Surrogate-model predictions

Task: estimate the ML-estimated r²SCAN result for Re migration by the vacancy mechanism in ZnO (space group P63mc) (wurtzite, on Zn's site, paired with a vacancy of Zn, charge -2).
Answer: migration barrier 1.87 eV

Task: estimate the ML-predicted HSE06 result for Ba on Zr's site next to Se on O's site in monoclinic ZrO2 (space group P21/c).
Answer: Eb (neutral pair from neutral constituents, energy cost of separating the pair) 1.94 eV

Task: estimate the ML-HSE06 result for Mn on B's site next to Si on B's site in BN (space group F-43m) (remark: shallow levels aren't counted).
Answer: (+1/+2) defect level above the top of the valence band 1.07 eV

Task: estimate the ML-predicted HSE06 result for a Be–W defect pair (Be_Ga–W_Ga) in gallium arsenide.
Answer: Eb ((Be_Ga-W_Ga)[0] formed from Be_Ga[-1] + W_Ga[+1], energy cost of separating the pair) 0.3 eV

Q: What does ML-predicted r²SCAN give for Sn migration by the interstitial mechanism in Al2O3 (space group R-3c) (corundum, charge +2)?
A: The migration barrier is 2.58 eV.

Task: estimate the ML-estimated HSE06 result for P on Hf's site next to Ta on Hf's site in monoclinic HfO2 (space group P21/c) (remark: shallow levels aren't counted).
Answer: (0/+2) defect level above the top of the valence band 3.91 eV

Q: What does estimated HSE06 give for Mo_i diffusion in ordered zinc-blende InGaAs2 (+4 charge state)?
A: The migration barrier is 1.5 eV.

Task: estimate the surrogate HSE06 result for a Si–H defect pair (Si_Sn–H_i) in rutile tin dioxide (space group P42/mnm).
Answer: Eb (Fermi energy at the conduction band edge, energy cost of separating the pair) 0.49 eV

Q: What does estimated HSE06 give for Cl on O's site next to Fe on Cu's site in Cu2O (space group Pn-3m)?
A: The Eb ((Cl_O-Fe_Cu)[0] formed from Cl_O[-1] + Fe_Cu[+1], energy cost of separating the pair) is 1.01 eV.

Q: What does surrogate r²SCAN give for V_Si-mediated Bi_Si diffusion in C54 titanium disilicide?
A: The migration barrier is 1.42 eV.

Q: What does ML-HSE06 give for Ca on Si's site next to Ca on Si's site in beta-Si3N4 (space group P63/m)?
A: The Eb (neutral pair from neutral constituents, energy cost of separating the pair) is 1.84 eV.

Task: estimate the ML-predicted HSE06 result for a vacancy–C defect pair (V_P–C_i) in indium phosphide (remark: shallow levels aren't counted).
Answer: (+1/+2) defect level above the top of the valence band 0.23 eV